# Learned estimates of DFT results (not simulated directly)

film of VPd₂ on CdSe(0001) / ML-r²SCAN / interfacial energy per unit area (γ_int) 0.6 J m-2
a-La₂O₃–Y₂O₃ (82 mol% La₂O₃, 18 mol% Y₂O₃) / ML-r²SCAN (remark: a learned potential made the glass) / static relative permittivity 25